Estimates, from a fitted model

For each compound: ML-estimated transverse velocity [km·s⁻¹]; ML-estimated melting point [K]; ML-estimated Debye characteristic temperature [kelvin]
BaCuAs0.95P0.05 | 2.49, 1433, 270
Ni4N9.3Sn2.7 | 3.86, 1332, 510
NaBi2O4 | 1.73, 998, 220
Sb2TiMnNi2 | 2.70, 1308, 320
Er4LaPd | 1.54, 1232, 160
Mg2Si0.44Sn0.528Ge0.022Bi0.01 | 3.57, 1168, 420
Zr3GeC2 | 4.19, 2665, 560
ordered Ga0.875In0.125P | 3.43, 1501, 420
Ce3N4 | 2.95, 2009, 370
Tb2MgAl2 (P4/mbm, tetragonal) | 2.76, 1336, 310
SrBe2Sb2 | 2.59, 1512, 300
ZnSc2O4 | 4.26, 2346, 600
Zr1.12Co0.686Sb0.9Ir0.294 | 2.89, 1933, 340
K8Zn11.84Ag6.16Sb28 | 1.68, 796, 180
LuNi0.9Co0.1Sb | 2.58, 1704, 310
BaCoGe3 | 2.50, 1210, 300
RbScF4 | 2.75, 1238, 350
Mg3Ga2Ge3O12 (Ia-3d) | 3.91, 1847, 590
Cl2O3 | 1.66, 257, 190
NaCr4GaTe8 | 1.83, 1174, 190
CdSb2Se4 | 1.51, 853, 160
Pr3YAgP3S14 | 2.46, 1289, 280
Os4P5.88Sn6.12 | 2.81, 1410, 330
Na4ZnP2 | 2.56, 1057, 300
Yb2Cu0.94Ag0.06H6 | 2.40, 968, 340
NaInS0.2Se1.8 | 1.99, 1061, 220
Zr0.05Ti3.95MnBi2 | 2.35, 1508, 260
GaZrTe3 | 1.71, 1250, 170
Rb3CCl7 | 1.45, 528, 150
Ba3Cs3I15Y2 | 1.17, 927, 100
Ru0.54Al0.46 | 3.80, 2240, 490
CsErZnSe2.9S0.1 | 1.78, 1507, 180